# Learned estimates of DFT results for real and hypothetical materials (not first-principles results)

titanium dioxide (101) (I41/amd)/SrCuAs(0001), lattice match 3; ML-r2SCAN+rVV10 with HSE06 band edges; valence band discontinuity ΔEv (positive if higher in the film): -3.5 eV
scandium phosphate (100)/copper gallium diselenide (101); ML-r2SCAN+rVV10 with HSE06 band edges; valence band discontinuity ΔEv (positive if higher in the film): -3.8 eV
aluminum tantalate (001)/SrN2O6(100), lattice match 2; ML-r2SCAN+rVV10 with HSE06 band edges; valence band discontinuity ΔEv (positive if higher in the film): 0.6 eV
magnesium sulfide (100)/potassium iodide (100); ML-r2SCAN+rVV10 with HSE06 band edges; valence band discontinuity ΔEv (positive if higher in the film): 0.5 eV
Ca2PI(10-14)/Bi2Al4O9(100), lattice match 2; ML-r2SCAN+rVV10 with HSE06 band edges; valence band discontinuity ΔEv (positive if higher in the film): 2.1 eV
Ca3SiO(110)/silicon(110), lattice match 3; ML-r2SCAN+rVV10 with HSE06 band edges; valence band discontinuity ΔEv (positive if higher in the film): 0.7 eV
germanium monosulfide (100)/copper gallium diselenide (110), lattice match 2; ML-r2SCAN+rVV10 with HSE06 band edges; valence band discontinuity ΔEv (positive if higher in the film): 0.0 eV
rubidium chloride (100)/orthorhombic copper zinc germanium sulfide (110); ML-r2SCAN+rVV10 with HSE06 band edges; valence band discontinuity ΔEv (positive if higher in the film): -2.4 eV
potassium tantalate (110)/bismuth telluride (0001); ML-r2SCAN+rVV10 with HSE06 band edges; valence band discontinuity ΔEv (positive if higher in the film): -2.3 eV
NdCuS2(001)/lead fluoride (110); ML-r2SCAN+rVV10 with HSE06 band edges (remark: 4f levels left out); valence band discontinuity ΔEv (positive if higher in the film): 3.0 eV
I-42d SiO2(101) on P3221 SiO2(10-10); ML-r2SCAN+rVV10 with HSE06 band edges; valence band discontinuity ΔEv (positive if higher in the film): 0.0 eV
Pm-3m BaSnO3(100) on P21/m TiS3(001); ML-r2SCAN+rVV10 with HSE06 band edges; valence band discontinuity ΔEv (positive if higher in the film): -0.4 eV
P42/mnm ZnF2(110) on Ima2 Sr2In2O5(100); ML-r2SCAN+rVV10 with HSE06 band edges; valence band discontinuity ΔEv (positive if higher in the film): -3.5 eV
Bi4Te3(10-14)/GST124(0001); ML-r2SCAN+rVV10 with HSE06 band edges; valence band discontinuity ΔEv (positive if higher in the film): 0.2 eV
strontium sulfide (100)/silicon disulfide (010); ML-r2SCAN+rVV10 with HSE06 band edges; valence band discontinuity ΔEv (positive if higher in the film): 1.9 eV
I-42d ZnSnP2(100) on Fm-3m PbS(100); ML-r2SCAN+rVV10 with HSE06 band edges; valence band discontinuity ΔEv (positive if higher in the film): -0.6 eV